Machine-learning estimates for real and hypothetical materials:

Sr₁₃Fe₁₅SnP₃O₄₅ (P312, #149), T = 300 K
functional: ML-r²SCAN+U
phonon frequency below which 50% of the heat is carried: 58.8 1/cm

U₂Ni₂Pd₈C₅ (I4/mmm, #139)
functional: ML-r2SCAN meta-GGA
formation energy with SOC: -0.16 eV/atom

Ba₂TiTeO₆ (Fm3̄m, #225)
functional: ML-r²SCAN+U
conduction-band density-of-states effective mass: 4.4 m_e

SrPt4Au8 (I4/mmm)
functional: ML-r2SCAN meta-GGA
L* (CIELAB colour): 77.6